ML-r2SCAN+U gives CoMnAu4 (P21/c) a Poisson ratio of 0.383. ML-r²SCAN predicts that Ti4ZrTb (Pbam, orthorhombic) has a Poisson ratio of 0.292. ML-r²SCAN predicts that Ag3La2Si (P-6m2, hexagonal) has a Poisson ratio of 0.344. ML-r²SCAN gives Ga2AuCa8 (C2/m, monoclinic) a Poisson ratio of 0.256.